{"compound": "cubic perovskite strontium metasilicate", "system": "Al_Si", "method": "an ML model of the study of a defect (r2SCAN, against HSE06's band edges, with one trapped carrier's self-interaction removed)", "remark": "further charges may be stable", "defect formation enthalpy at mid-gap EF under the growth conditions most favourable to the defect [eV]": -1.69}
{"compound": "Ba2MgAs2", "space_group": "#36", "system": "La_Ba, optimal growth conditions for forming the defect", "method": "ML-r2SCAN+rVV10 with HSE06 band edges", "remark": "further charges may be stable", "midgap formation energy [eV]": -0.12}
{"compound": "ordered Ga0.25In0.75N", "space_group": "#31", "system": "C_N", "method": "an ML model of the study of a defect (r2SCAN, against HSE06's band edges, with one trapped carrier's self-interaction removed)", "remark": "further charges may be stable", "defect formation enthalpy at mid-gap EF under the growth conditions most favourable to the defect [eV]": 3.11}
{"compound": "MgHg2Se3", "space_group": "#44", "system": "Vac_Mg, optimal growth conditions for forming the defect", "method": "ML-r2SCAN+rVV10 with HSE06 band edges", "remark": "further charges may be stable", "midgap formation energy [eV]": 1.46}
{"compound": "Ba4YScAg10S12", "space_group": "#7", "system": "Vac_Ag, optimal growth conditions for forming the defect", "method": "ML-r2SCAN with HSE06 band edges", "remark": "further charges may be stable", "midgap formation energy [eV]": -0.11}
{"compound": "Sr3WO6", "space_group": "P21/c", "system": "Li on Sr's site, in the growth that favours it most", "method": "ML-r2SCAN with HSE06 band edges", "remark": "further charges may be stable", "midgap formation energy [eV]": 0.66}
{"compound": "Li2CN2", "space_group": "I4/mmm", "system": "Cu on Li's site, in the growth that favours it most", "method": "ML-r2SCAN with HSE06 band edges", "remark": "further charges may be stable", "midgap formation energy [eV]": 1.86}
{"compound": "InB3O6", "space_group": "#148", "system": "Ni_B, optimal growth conditions for forming the defect", "method": "ML-r2SCAN with HSE06 band edges", "remark": "further charges may be stable", "midgap formation energy [eV]": 2.01}
{"compound": "MnSc4S7", "space_group": "#8", "system": "Vac_S, optimal growth conditions for forming the defect", "method": "ML-r2SCAN with HSE06 band edges", "remark": "further charges may be stable", "midgap formation energy [eV]": 0.79}
{"compound": "TbMgB5O10", "space_group": "#14", "system": "Mg_i, optimal growth conditions for forming the defect", "method": "ML-r2SCAN with HSE06 band edges", "remark": "further charges may be stable", "midgap formation energy [eV]": 3.19}
{"compound": "Al4Hg2TeP4SeS3", "space_group": "#2", "system": "Se_P, optimal growth conditions for forming the defect", "method": "ML-r2SCAN+rVV10 with HSE06 band edges", "remark": "further charges may be stable", "midgap formation energy [eV]": 0.65}
{"compound": "ordered SrAlSe0.5Te1.5", "space_group": "#5", "system": "Vac_Sr, optimal growth conditions for forming the defect", "method": "ML-r2SCAN with HSE06 band edges", "remark": "further charges may be stable", "midgap formation energy [eV]": 0.53}
{"compound": "KTl2YCl6", "space_group": "#14", "system": "Y_K, optimal growth conditions for forming the defect", "method": "ML-r2SCAN+rVV10 with HSE06 band edges", "remark": "further charges may be stable", "midgap formation energy [eV]": 0.53}
{"compound": "Zn3BeO4", "space_group": "#121", "system": "F_O", "method": "an ML model of the study of a defect (r2SCAN, against HSE06's band edges)", "remark": "further charges may be stable", "defect formation enthalpy at mid-gap EF under the growth conditions most favourable to the defect [eV]": -0.38}
{"compound": "Zn4V2O9", "space_group": "#4", "system": "Cl_O, optimal growth conditions for forming the defect", "method": "ML-r2SCAN with HSE06 band edges", "remark": "further charges may be stable", "midgap formation energy [eV]": 0.77}
{"compound": "Ca5In2S8", "space_group": "#164", "system": "N_S", "method": "an ML model of the study of a defect (r2SCAN, against HSE06's band edges)", "remark": "further charges may be stable", "defect formation enthalpy at mid-gap EF under the growth conditions most favourable to the defect [eV]": 2.90}
{"compound": "BaZrO3", "space_group": "I4/mcm", "system": "F on O's site, in the growth that favours it most", "method": "ML-r2SCAN with HSE06 band edges", "remark": "further charges may be stable", "midgap formation energy [eV]": -1.39}
{"compound": "ZnGa3ON3", "space_group": "P1", "system": "Co on Ga's site", "method": "an ML model of the study of a defect (r2SCAN, against HSE06's band edges)", "remark": "further charges may be stable", "defect formation enthalpy at mid-gap EF under the growth conditions most favourable to the defect [eV]": 2.48}
{"compound": "LiBe5ZnP7", "space_group": "P41212", "system": "P on Li's site, in the growth that favours it most", "method": "ML-r2SCAN with HSE06 band edges", "remark": "further charges may be stable", "midgap formation energy [eV]": 2.00}
{"compound": "ordered Sr0.75Ca0.25S", "space_group": "#123", "system": "Ca_i, optimal growth conditions for forming the defect", "method": "ML-r2SCAN+rVV10 with HSE06 band edges", "remark": "further charges may be stable", "midgap formation energy [eV]": 1.02}
{"compound": "ZnInAsSe", "space_group": "#160", "system": "Al_Zn", "method": "an ML model of the study of a defect (r2SCAN+rVV10, against HSE06's band edges, with one trapped carrier's self-interaction removed)", "remark": "further charges may be stable", "defect formation enthalpy at mid-gap EF under the growth conditions most favourable to the defect [eV]": -0.06}
{"compound": "Ta2Pt3Se8", "space_group": "#55", "system": "Mo_Ta, optimal growth conditions for forming the defect", "method": "ML-r2SCAN with HSE06 band edges", "remark": "further charges may be stable", "midgap formation energy [eV]": 0.47}
{"compound": "antimony trisulfide", "space_group": "#62", "system": "N_S, optimal growth conditions for forming the defect", "method": "ML-r2SCAN+rVV10 with HSE06 band edges", "remark": "further charges may be stable", "midgap formation energy [eV]": 2.20}
{"compound": "Be2CdSe3", "space_group": "#9", "system": "O_Se, optimal growth conditions for forming the defect", "method": "ML-r2SCAN+rVV10 with HSE06 band edges", "remark": "further charges may be stable", "midgap formation energy [eV]": 2.03}
{"compound": "GeSi2", "space_group": "#14", "system": "P_Si, optimal growth conditions for forming the defect", "method": "ML-r2SCAN with HSE06 band edges", "remark": "further charges may be stable", "midgap formation energy [eV]": 0.55}
{"compound": "CaSnV2O8", "space_group": "#119", "system": "Sn_V, optimal growth conditions for forming the defect", "method": "ML-r2SCAN with HSE06 band edges", "remark": "further charges may be stable", "midgap formation energy [eV]": 2.81}
{"compound": "DyBi3O6", "space_group": "#11", "system": "Al_i", "method": "an ML model of the study of a defect (r2SCAN, against HSE06's band edges)", "remark": "further charges may be stable", "defect formation enthalpy at mid-gap EF under the growth conditions most favourable to the defect [eV]": 2.25}
{"compound": "BeSiAs2", "space_group": "#122", "system": "Al_Si, optimal growth conditions for forming the defect", "method": "ML-r2SCAN with HSE06 band edges", "remark": "further charges may be stable", "midgap formation energy [eV]": -0.10}
{"compound": "calcium titanate", "space_group": "#62", "system": "Sb_i", "method": "an ML model of the study of a defect (r2SCAN, against HSE06's band edges)", "remark": "further charges may be stable", "defect formation enthalpy at mid-gap EF under the growth conditions most favourable to the defect [eV]": 1.70}
{"compound": "Sr3Ca2Be2O7", "space_group": "#194", "system": "H_i", "method": "an ML model of the study of a defect (r2SCAN, against HSE06's band edges)", "remark": "further charges may be stable", "defect formation enthalpy at mid-gap EF under the growth conditions most favourable to the defect [eV]": 0.88}
{"compound": "ScAsO3", "space_group": "#148", "system": "La_As, optimal growth conditions for forming the defect", "method": "ML-r2SCAN with HSE06 band edges", "remark": "further charges may be stable", "midgap formation energy [eV]": 1.99}
{"compound": "ThMo6Se2S6", "space_group": "#148", "system": "Sb_Se, optimal growth conditions for forming the defect", "method": "ML-r2SCAN+rVV10 with HSE06 band edges", "remark": "further charges may be stable", "midgap formation energy [eV]": 0.88}